Surrogate-model predictions

With surrogate r²SCAN+rVV10, we obtain for Pm-3m BaMoO3(100) on Pnnm InS(100) (remark: this method failed a lab check: work of separation) an interfacial work of separation of 0.99 J/m^2. Calculations on Ta(110) on Mo2N(101) (anti-anatase structure) with surrogate r²SCAN+rVV10 (remark: this method has passed no lab check, and failed one on pairs that react) yield an interfacial work of separation of 4.94 J/m^2. With surrogate r²SCAN+rVV10, we obtain for LuPd(100)/potassium hexachlorostannate (110) (remark: this method failed a lab check: work of separation) an interfacial work of separation of 2.48 J/m^2. With surrogate r²SCAN+rVV10, we obtain for magnesium tungstate (110)/magnesium sulfide (100) an interfacial work of separation of 0.89 J/m^2. Calculations on beryllium(101̄1)/strontium(101̄0) with surrogate r²SCAN+rVV10 yield an interfacial work of separation of 1.75 J/m^2. With surrogate r²SCAN+rVV10, we obtain for P-31m PbSb2O6(11-20) on P42/mnm MgH2(101) an interfacial work of separation of 1.26 J/m^2. Calculations on NbAu₂(101̄1)/platinum diselenide (0001) with surrogate r²SCAN+rVV10 yield an interfacial work of separation of 1.17 J/m^2. Calculations on potassium bromide (100)/tetragonal zirconia(100) with surrogate r²SCAN+rVV10 yield an interfacial work of separation of 0.46 J/m^2.